Estimated by a model fitted to DFT

According to ML-r2SCAN+rVV10, Pt3Sn(111) on Al-ended Ta2AlC(0001) (211 MAX structure) (remark: this method has passed no lab check, and failed one on pairs that react) has a work of separation of 3.88 J m-2. According to ML-r2SCAN+rVV10, NiMnSb(111) [F-43m]/Pt2Si(112) [I4/mmm] has a work of separation of 3.31 J m-2. At the ML-r2SCAN+rVV10 level, C(0001) [P63/mmc]/Be(0001) [P63/mmc] shows a work of separation of 0.36 J m-2. According to ML-r2SCAN+rVV10, PaAs2(001) [P4/nmm]/BaMoO4(001) [I41/a] (remark: this method failed a lab check: work of separation) has a work of separation of 1.34 J m-2. At the ML-r2SCAN+rVV10 level, BiO2(111) [C2/c]/MgAl2Se4(0001) [R-3m] shows a work of separation of 0.59 J m-2. At the ML-r2SCAN+rVV10 level, TaN(10-10) [P-62m]/CaCN2(01-12) [R-3m] (remark: this method failed a lab check: work of separation) shows a work of separation of 1.99 J m-2. At the ML-r2SCAN+rVV10 level, Pm-3m TiTc(111) on P-3m1 CaZn2P2(10-11) (remark: this method failed a lab check: work of separation) shows a work of separation of 2.28 J m-2. At the ML-r2SCAN+rVV10 level, Fm-3m Co2FeAl(110) on I4/m Zr5Te4(100) shows a work of separation of 1.39 J m-2.